Neural-network predictions for materials that may not exist.

formula; symmetry; theory; CIE 1976 lightness
CaAu4Zn; P-6m2; ML-r2SCAN meta-GGA; 86.3
La4AsTeSe2; P2/m, No. 10; ML-r²SCAN+rVV10; 47.7
Pr8Nd4SnBi2Sb6P3; R3m, No. 160; ML-r2SCAN meta-GGA; 67.8
Y3Fe4Te3Pd17; P-3m1; ML-r2SCAN meta-GGA; 79.1
Zr5Ni7Ge8; P63/mcm, No. 193; ML-r2SCAN meta-GGA; 75.8
Al3Ga2Si2; C2/m, No. 12; ML-r2SCAN meta-GGA; 89.0
Au5GaAl; Imma; ML-r2SCAN meta-GGA; 88.9
Ta3Nb3Rh2; R3m, No. 160; ML-r2SCAN meta-GGA; 85.5
La3PdIr2Al3; P-62m, No. 189; ML-r2SCAN meta-GGA; 77.2
Ca2PdRu4Ge3; P-4m2, No. 115; ML-r2SCAN meta-GGA; 77.6
BaYNi2Pt2; P-3m1, No. 164; ML-r2SCAN meta-GGA; 76.3
Sc4CuAu2Zn; R-3m, No. 166; ML-r2SCAN meta-GGA; 66.8